Surrogate-model predictions

According to ML-estimated r2SCAN+rVV10, cubic Si(110) grown on tetragonal MgSiAs2(100) has an interface separation energy of 1.7 J m-2.

At the ML-estimated r2SCAN+rVV10 level, P4/mmm TiAl(001) on R-3 NaBiO3(0001) (remark: this method failed a lab check: work of separation) shows an interface separation energy of 8 J m-2.

At the ML-estimated r2SCAN+rVV10 level, P63/mmc Ta4AlC3(0001) on Fm-3m Rb2Se(110) (remark: this method failed a lab check: work of separation) shows an interface separation energy of 1.1 J m-2.

According to ML-estimated r2SCAN+rVV10, P63/mmc ZrNi3(10-10) on Fm-3m Na2Te(110) (remark: this method failed a lab check: work of separation) has an interface separation energy of 1.2 J m-2.

According to ML-estimated r2SCAN+rVV10, Au(111) on CaZrO3(001) (orthorhombic perovskite structure) (remark: this method failed a lab check: a work of adhesion's change between two substrates) has a work of interfacial separation per unit area of 0.9 J m-2.

According to ML-estimated r2SCAN+rVV10, cubic ThTe(110) grown on tetragonal Mo2B(001) has an interface separation energy of 2.9 J m-2.

At the ML-estimated r2SCAN+rVV10 level, Nb(110) on MoB2(01−12) (rhombohedral MoB2 structure) (remark: this method has passed no lab check, and failed one on pairs that react) shows a work of interfacial separation per unit area of 5 J m-2.

According to ML-estimated r2SCAN+rVV10, the Tl(0001)–B-terminated Ta2B(001) interface (remark: this method has passed no lab check, and failed one on pairs that react) has a work of interfacial separation per unit area of 1.6 J m-2.

According to ML-estimated r2SCAN+rVV10, tetragonal Nb4O5(100) grown on orthorhombic RuB2(100) has an interface separation energy of 4.5 J m-2.

According to ML-estimated r2SCAN+rVV10, hexagonal ZrB2(0001) grown on tetragonal Ni2B(211) has an interface separation energy of 5.1 J m-2.

According to ML-estimated r2SCAN+rVV10, monoclinic ZrMo2O8(20-1) grown on trigonal SrMg2As2(0001) has an interface separation energy of 1 J m-2.

According to ML-estimated r2SCAN+rVV10, tetragonal RbAlF4(001) grown on tetragonal Zr3GeO8(001) has an interface separation energy of 0.2 J m-2.

At the ML-estimated r2SCAN+rVV10 level, cubic LuIr2(111) grown on trigonal BeF2(10-10) (remark: this method failed a lab check: work of separation) shows an interface separation energy of 1.6 J m-2.

At the ML-estimated r2SCAN+rVV10 level, orthorhombic Ti6Ge5(010) grown on orthorhombic Sr2Si(001) (remark: this method failed a lab check: work of separation) shows an interface separation energy of 1.7 J m-2.

According to ML-estimated r2SCAN+rVV10, hexagonal YSi2(11-20) grown on cubic SrF2(111) (remark: this method failed a lab check: work of separation) has an interface separation energy of 0.8 J m-2.

According to ML-estimated r2SCAN+rVV10, orthorhombic Pt2Ge3(100) grown on tetragonal GeO2(110) (remark: this method failed a lab check: work of separation) has an interface separation energy of 1.3 J m-2.

At the ML-estimated r2SCAN+rVV10 level, cubic Mo3Si(110) grown on cubic CaF2(110) (remark: this method failed a lab check: work of separation) shows an interface separation energy of 1.3 J m-2.

According to ML-estimated r2SCAN+rVV10, tetragonal Ti4O5(101) grown on rhombohedral YOF(0001) (remark: this method failed a lab check: work of separation) has an interface separation energy of 1.3 J m-2.

According to ML-estimated r2SCAN+rVV10, orthorhombic PtSi(101) grown on hexagonal TaGe2(10-11) has an interface separation energy of 2.5 J m-2.

At the ML-estimated r2SCAN+rVV10 level, the Fe(110)–B-terminated ScB2(11−21) interface (remark: this method has passed no lab check, and failed one on pairs that react) shows a work of interfacial separation per unit area of 4.7 J m-2.

At the ML-estimated r2SCAN+rVV10 level, P-3m1 Hf2N2S(01-11) on I41/a BaWO4(101) shows an interface separation energy of 0.8 J m-2.

According to ML-estimated r2SCAN+rVV10, monoclinic NbSb2(10-1) grown on cubic Cs2SnCl6(111) (remark: this method failed a lab check: work of separation) has an interface separation energy of 0.2 J m-2.

According to ML-estimated r2SCAN+rVV10, cubic YB6(111) grown on hexagonal AgCoO2(0001) (remark: this method failed a lab check: work of separation) has an interface separation energy of 2 J m-2.

At the ML-estimated r2SCAN+rVV10 level, hexagonal Ho(10-11) grown on cubic ZrC(100) shows an interface separation energy of 2.6 J m-2.